Approximate values: calculated results with some random noise added.

If you need the top of the highest hop in which the guest moves for vacancy-assisted diffusion of substitutional Si on Ga sites in β-Ga2O3 (doubly negative) (remark: r2SCAN's barrier changed by +0.40 eV from the smaller supercell to the larger, so it may not be converged in the cell's size), approximate r²SCAN gives 3.1 eV.
In the case of vacancy-assisted diffusion of substitutional O on N sites in hexagonal BN (doubly positive) (remark: The guest and the vacancy have formal charges of one sign, so they may repel, and be kept together only by the definition; At the highest saddle the closed shell isn't the lowest electronic state), the top of the highest hop in which the guest moves from approximate r²SCAN is 5.9 eV.
In approximate HSE, the top of the highest hop in which the guest moves associated with S migration by the vacancy mechanism in ZrSiO4 (I41/amd, zircon-type, on O's site, paired with a vacancy of O, charge 0) (remark: At the highest saddle the closed shell isn't the lowest electronic state) is 3.44 eV.
Approximate r²SCAN predicts the top of the highest hop in which the guest moves for Ru migration by the vacancy mechanism in NiSi (Pnma, orthorhombic, on Ni's site, paired with a vacancy of Ni) to be 3.0 eV.
For Mg migration by the vacancy mechanism in TiSi2 (Fddd, C54, on Ti's site, paired with a vacancy of Ti) (remark: 2 of the search's elastic bands or relaxations gave no result, which could hide a lower path), the top of the highest hop in which the guest moves at the approximate r²SCAN level of theory is about 2.74 eV.
